Surrogate-model predictions

Compound & Space group & Case & Functional & Result \\
\hline
silicon & - & complex of a germanium atom occupying a silicon site and phosphorus in place of one silicon atom & ML-estimated HSE06 & energy lowering upon pairing, Ge_Si(0) + P_Si(+1) → Ge_Si–P_Si(+1) -0.01 eV \\
InGaZnO4 & P2/m & single Hf atom replacing In immediately neighbouring an interstitial Cr atom, an ordered alloy & ML-predicted HSE06 & binding energy (positive if they attract) (Hf_In(+1) + Cr_i(+4) → Hf_In–Cr_i(+5)) -1.09 eV \\
wurtzite AlN & - & Zn substituting for Al as a nearest neighbour of Mn substituting for Al & ML-estimated HSE06 & binding energy of the complex formed via Mn_Al(+1) + Zn_Al(0) → Mn_Al–Zn_Al(+1) 0.92 eV \\
rhombohedral LaAlO3 & - & Nb_Al substitution next to a vacant O site & ML-HSE06 & binding energy of the +4 complex -0.49 eV \\
monoclinic HfO2 & - & F on the O site beside substitutional Ag on the Hf sublattice & ML-estimated HSE06 & binding energy at E_F = mid-gap 1.38 eV \\
4H-carborundum & - & complex formed by vanadium at the silicon position and titanium at the silicon position & ML-estimated DFT-HSE06 & binding energy (positive if they attract) (Ti_Si(0) + vanadium_Si(0) → Ti_Si–vanadium_Si(0)) 0.21 eV \\
low quartz (silicon(IV) oxide) & - & pair made of a vanadium interstitial defect and a N-on-O substitution & surrogate HSE & complex binding energy for N_O′ + vanadium_i^{•} ⇌ (N_O-vanadium_i)^{×} (energy cost of separating the pair) 2.09 eV \\
bixbyite In2O3 & - & B on the In site paired with a Ca_In substitution & ML-predicted HSE06 & binding energy associated with B_In(+1) + Ca_In(+1) → B_In–Ca_In(+2) 0.7 eV \\
θ-Al2O3 & - & complex of gallium in place of one aluminum atom and interstitial chlorine & ML-predicted HSE06 & Fermi-level-dependent binding energy at the valence band's top 0.1 eV \\
rutile TiO2 & P42/mnm & complex of a F atom occupying an O site and an extra, interstitial Cl atom & ML-HSE06 & charge-neutral pair binding energy 0.53 eV \\
cubic GaAs & - & F_As-S_As complex & ML-HSE06 & energy released by the reaction F_As(-2) + S_As(+1) → F_As–S_As(-1) 1.06 eV \\
wurtzite GaN & - & substitutional Y on the Ga sublattice beside a Fe atom occupying a Ga site & ML-estimated HSE06 & binding energy for Fe_Ga(0) + Y_Ga(0) + h⁺ → Fe_Ga–Y_Ga(+1) 0.13 eV \\
zircon, ZrSiO4 & - & nearest-neighbour pair of one Y atom in place of a host Zr atom and the Mo-on-Zr substitution & surrogate HSE06 & binding energy (positive if they attract) (Mo_Zr(0) + Y_Zr(-1) → Mo_Zr–Y_Zr(-1)) 0.05 eV \\
wurtzite ZnO & P63mc & nearest-neighbor pair of titanium on the zinc site and potassium in place of one zinc atom & ML-predicted HSE06 & binding energy (positive if they attract) (between neutral defects) 3.41 eV \\
hafnon, HfSiO4 & - & magnesium substituting for hafnium next to strontium at a hafnium site & surrogate HSE06 & binding energy for Mg_Hf(-2) + Sr_Hf(-1) → Mg_Hf–Sr_Hf(-3) 0.12 eV \\
beta-Ga2O3 & C2/m & Zr_Ga substitution next to a Ni_i interstitial & ML-predicted HSE06 & binding energy when E_F lies at mid-gap -0.88 eV \\
cubic Sc2O3 & Ia-3 & complex of Be substituting for Sc and Ta at a Sc site & ML-HSE06 & fixed-charge binding energy (q = -3) 0.03 eV \\
cuprite Cu2O & - & complex of Al occupying one Cu site and the C-on-O substitution at nearest-neighbour separation & estimated HSE06 & equilibrium binding energy at mid-gap 1.9 eV \\
HfZrO4 & Pc & Zn replacing a Hf atom beside O in place of one Zr atom, an ordered alloy & estimated HSE06 & association energy for O_Zr(-1) + Zn_Hf(-2) → O_Zr–Zn_Hf(-3) 0.34 eV \\
monoclinic ZrO2 & - & nearest-neighbour pair of a single As atom replacing Zr and substitutional In on the Zr site & estimated HSE06 & energy gain upon As_Zr(+1) + In_Zr(-1) → As_Zr–In_Zr(0) 0.42 eV \\
bulk 2H-WSe2 & - & Zn_W-V_Se pair & ML-predicted HSE06 & binding energy for Zn_W(-2) + v_Se(0) → Zn_W–v_Se(-2) 0.65 eV \\
2H-MoS2 & P63/mmc & single P atom replacing S immediately neighbouring Na at an interstitial site & estimated HSE06 & neutral-state association energy 2 eV \\
C-type Y2O3 & - & first-neighbour pair formed by the La_Y substitutional defect and a single Zr atom replacing Y & estimated HSE06 & binding energy for La_Y(+1) + Zr_Y(+1) → La_Y–Zr_Y(+2) -0.04 eV \\
zinc-blende InP & F-43m & Si-on-In substitution paired with W occupying one In site at nearest-neighbour distance & ML-HSE06 & energy released by the reaction Si_In(+1) + W_In(+3) → Si_In–W_In(+4) -0.83 eV \\